Rough figures, taken from calculations and perturbed at random

Compound  System  Functional  Remark  Binding energy (positive if they attract) (Be_Ga(0) + P_N(0) → Be_Ga–P_N(0)) [eV]
wurtzite gallium nitride  (P_N + Be_Ga) complex  approximate HSE06  Be_Ga–P_N can rearrange into a lower defect  1.63